- (0 0 1)-oriented MgNiSi$_2$ surface (No. 11): ML-r²SCAN work function 4.2 eV
- (01$\bar{1}$5)-oriented Ni$_3$Al$_2$Si$_3$ surface (No. 166): ML-r²SCAN work function 4.6 eV
- (0 0 1)-oriented HoRh$_2$Ce$_2$ surface (No. 139): ML-r²SCAN work function 2.8 eV
- BaMnZn (C2/m), (31-2) surface: ML-r²SCAN work function 2.6 eV